Wherever a method is named below, the value is a machine-learned estimate of what it would give, not a calculation or measurement. Some random noise has been added.

With the ML-r²SCAN functional, the relaxed separation energy per unit area for Ag(001) on Mo2N(001) (anti-anatase type) with 1/3 ML of Mn between them (remark: not checked against measurements) works out to about 2.0 J/m^2.
For a vacancy of Te next to Zr on Cd's site in zinc-blende CdTe (F-43m), ML-HSE gives the pairing energy for neutral pair from neutral constituents (isolated defects minus complex) as 0.2 eV.
Estimated Eb for neutral defects (energy cost of separating the pair) for silicon-site iron neighboring germanium-site arsenic (Fe_Si–As_Ge) in zincblende Si0.5Ge0.5 (F-43m, compositionally ordered alloy) (ML-HSE): 1.60 eV.
Our ML-HSE estimate of the trapping energy (energy released when the neutral cluster binds one more neutral interstitial) for Si-I containing an extra vanadium atom between lattice sites attached to a monovacancy with four B substituted in its first shell is 3.52 eV.
The relaxed work of separation (impurity left on the energetically preferred surface) for Pt-terminated PtCoO2(0001) (delafossite type) covered first with F at a coverage of 0.57 ML and then with Pd(111) (remark: this method has passed no lab check, and failed one on pairs that react), according to ML-r2SCAN+rVV10, is 2.0 J/m^2.
The E_b (neutral defects, > 0 is attractive) obtained with ML-HSE for the complex formed by a nickel interstitial defect and a silver interstitial defect in zinc blende Si0.5Ge0.5 (ordered alloy structure) is 0.7 eV.
Q: What is the ML-HSE binding energy E_b (isolated defects minus complex) for neutral pair from neutral constituents for a F substitutional on S complexed with the Fe interstitial in 2H-molybdenum disulfide? A: 0.59 eV.
Q: What is the ML-r2SCAN+rVV10 relaxed work of separation (impurity left on the energetically preferred surface) for the Ti(0001)/VSi-terminated V3Si(001) (A15 type) stack with a sheet density of 1.8e14 Al atoms per cm² between the layers (remark: this method has passed no lab check, and failed one on pairs that react)? A: 4.26 J/m^2.
For diamond cubic Si (Fd-3m) containing interstitial Zn attached to a vacant site bordered by one Bi in substitutional positions, the neutral-interstitial binding energy expected from ML-HSE is 4.42 eV.
